Surrogate-model predictions

Calculations on Pm-3m MgPd(100) on I41/amd ScVO4(110) with estimated r²SCAN+rVV10 (remark: this method failed a lab check: work of separation) yield a work per unit area to separate the interface into two free surfaces of 1.4 J/m².
Calculations on Cu2ZnSnSe4 (100) with a cubic C (100) overlayer with estimated r²SCAN+rVV10 yield a work per unit area to separate the interface into two free surfaces of 2.2 J/m².
With estimated r²SCAN+rVV10, we obtain for HfRu (111) with an In (001) overlayer a work per unit area to separate the interface into two free surfaces of 3.3 J/m².
With estimated r²SCAN+rVV10, we obtain for Ti5Te4 (110) with an YIr2 (100) overlayer a work per unit area to separate the interface into two free surfaces of 2 J/m².
Calculations on Ti (0001) with a TiSb2 (110) overlayer with estimated r²SCAN+rVV10 yield a work per unit area to separate the interface into two free surfaces of 3 J/m².
With estimated r²SCAN+rVV10, we obtain for TiSe2 (0001) with an Er (0001) overlayer a work per unit area to separate the interface into two free surfaces of 3 J/m².
With estimated r²SCAN+rVV10, we obtain for Ta2Se3 (10-1) with a Nb (100) overlayer a work per unit area to separate the interface into two free surfaces of 2.3 J/m².
With estimated r²SCAN+rVV10, we obtain for BaSnO3 (100) with a ZnTe (100) overlayer a work per unit area to separate the interface into two free surfaces of 1.1 J/m².
With estimated r²SCAN+rVV10, we obtain for Ba3V2O8 (01-12) with a BaNbO3 (110) overlayer (remark: this method failed a lab check: work of separation) a work per unit area to separate the interface into two free surfaces of 1.4 J/m².
Calculations on Pd (001) on a B-terminated aluminium diboride-structured TiB2 (0001) substrate with estimated r²SCAN+rVV10 (remark: this method has passed no lab check, and failed one on pairs that react) yield a reversible work per unit area to separate the interface into two free surfaces of 4.6 J/m².
Calculations on CaCN2 (01-12) with a HoTl (111) overlayer with estimated r²SCAN+rVV10 (remark: this method failed a lab check: work of separation) yield a work per unit area to separate the interface into two free surfaces of 0.8 J/m².
Calculations on Fm-3m Au(110) on Cmcm LaRh(010) with estimated r²SCAN+rVV10 yield a work per unit area to separate the interface into two free surfaces of 2.9 J/m².
Calculations on Gd3BiO3 (100) with an AgLaOS (102) overlayer with estimated r²SCAN+rVV10 yield a work per unit area to separate the interface into two free surfaces of 1.4 J/m².
Calculations on Ti (0001) on a TaN-terminated ε-Fe2N-structured Ta2N (−12−11) substrate with estimated r²SCAN+rVV10 (remark: this method has passed no lab check, and failed one on pairs that react) yield a reversible work per unit area to separate the interface into two free surfaces of 4.5 J/m².
Calculations on PtTe (0001) with a PtSe2 (0001) overlayer with estimated r²SCAN+rVV10 yield a work per unit area to separate the interface into two free surfaces of 0.4 J/m².
With estimated r²SCAN+rVV10, we obtain for InF3 (11-20) with a Cu (100) overlayer (remark: this method failed a lab check: work of separation) a work per unit area to separate the interface into two free surfaces of 1.4 J/m².
Calculations on AgAlS2 (101) with a Ni (110) overlayer with estimated r²SCAN+rVV10 (remark: this method failed a lab check: work of separation) yield a work per unit area to separate the interface into two free surfaces of 2 J/m².
With estimated r²SCAN+rVV10, we obtain for hexagonal NbN (10-11) with a HoMg (110) overlayer a work per unit area to separate the interface into two free surfaces of 3 J/m².
With estimated r²SCAN+rVV10, we obtain for Bi2S3 (100) with a bcc W (110) overlayer (remark: this method failed a lab check: work of separation) a work per unit area to separate the interface into two free surfaces of 2.3 J/m².
With estimated r²SCAN+rVV10, we obtain for WC (11-20) with an YP (100) overlayer a work per unit area to separate the interface into two free surfaces of 2.2 J/m².
With estimated r²SCAN+rVV10, we obtain for Fm-3m HoS(100) on I4/mcm Ir3Si(110) a work per unit area to separate the interface into two free surfaces of 3 J/m².
Calculations on Ta (110) with a TiH2 (101) overlayer with estimated r²SCAN+rVV10 yield a work per unit area to separate the interface into two free surfaces of 3.9 J/m².
With estimated r²SCAN+rVV10, we obtain for P63/mmc V2GaC(0001) on Pnma Ca2Si(011) (remark: this method failed a lab check: work of separation) a work per unit area to separate the interface into two free surfaces of 2.4 J/m².
Calculations on ZrSi2 (001) with a cubic La (100) overlayer with estimated r²SCAN+rVV10 yield a work per unit area to separate the interface into two free surfaces of 2.6 J/m².
With estimated r²SCAN+rVV10, we obtain for P63/mmc Os(0001) on P63/mmc Pm(0001) a work per unit area to separate the interface into two free surfaces of 3.9 J/m².
With estimated r²SCAN+rVV10, we obtain for Nb2C (100) with an Ag (110) overlayer a work per unit area to separate the interface into two free surfaces of 2.7 J/m².
Calculations on Pm-3m ZrIr3(100) on Cc Ga2Se3(010) with estimated r²SCAN+rVV10 (remark: this method failed a lab check: work of separation) yield a work per unit area to separate the interface into two free surfaces of 2.5 J/m².
Calculations on Ho2O2Se (0001) with a Ti3O (0001) overlayer with estimated r²SCAN+rVV10 (remark: this method failed a lab check: work of separation) yield a work per unit area to separate the interface into two free surfaces of 2.7 J/m².
Calculations on Fd-3m NdMg2(110) on Fm-3m Rb2Te(110) with estimated r²SCAN+rVV10 (remark: this method failed a lab check: work of separation) yield a work per unit area to separate the interface into two free surfaces of 0.7 J/m².
Calculations on Zr (10-11) with a LiZn (111) overlayer with estimated r²SCAN+rVV10 yield a work per unit area to separate the interface into two free surfaces of 2 J/m².
With estimated r²SCAN+rVV10, we obtain for P63/mmc Ru(10-11) on Fddd SrN6(113) (remark: this method failed a lab check: work of separation) a work per unit area to separate the interface into two free surfaces of 1.1 J/m².
Calculations on KI (110) with a Sr2Ta2O7 (010) overlayer with estimated r²SCAN+rVV10 yield a work per unit area to separate the interface into two free surfaces of 0.4 J/m².